Properties predicted by machine learning for materials that may not exist (not calculations):

Formula & Space group & Method & Estimated band gap [eV] \\
\hline
Li$_{2}$HgTaO$_{4}$ & Imm2, orthorhombic & ML-r2SCAN meta-GGA & 2.5 \\